amorphous SiO2/HfO2 with an oxide layer of Al, at 10.9×10¹⁴ cations/cm²
functional: ML-DFT-r2SCAN
remark: a learned potential made the glass; this method failed a lab check; the HfO2 is largely crystalline
threshold voltage shift ΔVth: 0.20 V